Surrogate-model predictions

{"formula": "wurtzite GaN", "case": "Ta_Ga-Li_i pair", "xc": "surrogate HSE06", "binding energy (positive if they attract) (Ta_Ga(0) + Li_i(+1) → Ta_Ga–Li_i(+1)) [eV]": 0.28}
{"formula": "SiC", "case": "substitutional N on the Si sublattice diffusing with a Si vacancy with charge +2, 3C", "xc": "surrogate r2SCAN", "migration barrier [eV]": 7.01}
{"formula": "HfZrO4", "sg": "Pc", "case": "extra Cu atom between lattice sites and Ti on the Hf sublattice on neighbouring sites, an ordered alloy", "xc": "surrogate HSE06", "defect-pair binding energy for Ti_Hf(-1) + Cu_i(-1) → Ti_Hf–Cu_i(-2) [eV]": 0.33}
{"formula": "sinoite (Si2N2O)", "case": "Hf in place of one Si atom beside C substituting for O", "xc": "ML-estimated HSE06", "binding energy of the pair in charge state -1 [eV]": -0.02}
{"formula": "zinc-blende ZnSe", "sg": "F-43m", "case": "1NN complex of I substituting for Se with the La-on-Zn substitution", "xc": "surrogate HSE06", "energy released by the reaction I_Se(+1) + La_Zn(+1) → I_Se–La_Zn(+2) [eV]": -0.35}
{"formula": "α-Al2O3", "case": "Ca in place of one Al atom paired with a Hf atom occupying an Al site", "xc": "ML-estimated HSE06", "equilibrium binding energy at mid-gap [eV]": 0.72}
{"formula": "monoclinic ZrO2", "case": "substitutional fluorine on the oxygen sublattice paired with a tin atom occupying a zirconium site", "xc": "estimated HSE06", "pair binding energy for a Fermi level at the conduction band's bottom [eV]": 0.58}
{"formula": "cubic In2O3", "case": "complex of P in place of one In atom and an extra, interstitial Li atom", "xc": "estimated HSE06", "complex binding energy with E_F at mid-gap [eV]": -0.12}